compound & space group & system & theory & remark & result \\
\hline
MoTe2 & P63/mmc & interstitial Te, in the growth that favours it most & ML-r2SCAN+rVV10 with HSE06 band edges & further charges may be stable & formation energy with the Fermi level at midgap 3.84 eV \\
Ag1 Cu2 P6 & P2_1/c, no. 14 & Sc-for-Ag substitution (Sc(Ag)), at the chemical potential limit most favorable to the defect & ML-r2SCAN+rVV10 with HSE06 band edges & further charges may be stable & formation energy with the Fermi level at midgap 2.13 eV \\
Ga7Te10 & R32 & Ta on Te's site & an ML model of the study of a defect (r2SCAN+rVV10, against HSE06's band edges) & further charges may be stable & defect formation energy E_f (E_F at midgap, most favorable chemical potentials) 3.92 eV \\
O3 Se1 W2 & Pm, no. 6 & antisite Se on the O sublattice (Se(O)), at the chemical potential limit most favorable to the defect & ML-r2SCAN+rVV10 with HSE06 band edges & further charges may be stable & formation energy with the Fermi level at midgap 1.13 eV \\